monoclinic Tl<sub>12</sub>BiHg<sub>12</sub>Sb<sub>11</sub>Se<sub>36</sub> (Cm) / ML-HSEsol / predicted band gap: 1.07 eV
orthorhombic RuSeO<sub>4</sub>(201) surface (Cmcm) / ML-RPBE / adsorption energy of CH3 by RPBE: 0.39 eV
ZnAl2Te2S2 (C2) / ML-r2SCAN meta-GGA / electronic permittivity: 6.09
non-crystalline 44SiO<sub>2</sub>-36HfO<sub>2</sub>-20ZrO<sub>2</sub> (mol%) / ML-r2SCAN with HSE06's shift (remark: a learned potential made the glass; this method failed a lab check) / predicted Tauc gap: 5.66 eV
Cr (100)–WS<sub>2</sub> monolayer interface / ML-r2SCAN+rVV10 with HSE06 band edges (remark: this method failed a lab check) / electron barrier: 0.81 eV
ZnSb2O3Cl2 (Pnma) / ML-r2SCAN+rVV10 / hole mass: 2.76 m_e
non-crystalline 67.9B<sub>2</sub>O<sub>3</sub>-10.7Na<sub>2</sub>O-21.4SiO<sub>2</sub> (mol%) / ML-r2SCAN+rVV10 (remark: a learned potential made the glass) / Young's modulus: 35.4 GPa
Pd (110)–arsenene monolayer interface / ML-r2SCAN+rVV10 with HSE06 band edges (remark: this method failed a lab check) / electron barrier: 0.98 eV
monoclinic Na<sub>3</sub>Bi<sub>2</sub>CrSe<sub>6</sub> (C2/m) / ML-r2SCAN+rVV10 / predicted band gap: 1.39 eV
AgAu6Bi (P4/mmm) / ML-r2SCAN meta-GGA / formation energy: 0.05 eV per atom
tetragonal YNiRh<sub>2</sub>B (P4/mmm) / ML-r2SCAN meta-GGA / bulk modulus: 187 GPa
GaN covered by a-Ta<sub>0.7</sub>Lu<sub>0.3</sub>O<sub>2.2</sub> / ML-r2SCAN with hybrid band edges (remark: a learned potential made the glass; this method failed a lab check) / electron barrier: 1.50 eV